| Formula | Space group | System | Theory | Remark | Result |
|---|---|---|---|---|---|
| GaN | P63mc | boron substitutional on nitrogen (BN), under the most favorable growth conditions for the defect | ML-r²SCAN with HSE06 band edges | further charges may be stable | defect formation enthalpy with the Fermi energy at midgap 4.78 eV |
| CsMg2BiTe | Pnma | interstitial copper (Cu_i) | an ML model of the study of a defect (r²SCAN, against HSE06's band edges) | further charges may be stable | defect formation energy at mid-gap under the most favorable growth conditions 1.23 eV |
| ScPO4 | Cmcm | vacant scandium site (VSc), under the most favorable growth conditions for the defect | ML-r²SCAN with HSE06 band edges | further charges may be stable | defect formation enthalpy with the Fermi energy at midgap 1.91 eV |
| Cu3TaSe4 | P-43m | Ti on Ta's site | an ML model of the study of a defect (r²SCAN, against HSE06's band edges) | further charges may be stable | defect formation energy at mid-gap under the most favorable growth conditions -0.29 eV |